Learned estimates of DFT results (not simulated directly):

When a largely disordered BeZr electrode on a-HfO2, with 2 O/nm² at the interface is calculated with ML-DFT (r2SCAN) (remark: a learned potential made the glass), the work of separation W_sep without relaxation is 3.83 J m-2.